Machine-learning estimates, not calculations

| compound | theory | work per unit area to separate the interface into two free surfaces [J m-2] |
|---|---|---|
| P63/mmc WSe2(0001) on P3221 CaIr2P2(0001) | surrogate r2SCAN+rVV10 | 0.58 |
| Hf(10-10) (P63/mmc)/TiB2(0001) (P6/mmm) stack | surrogate r2SCAN+rVV10 | 7.93 |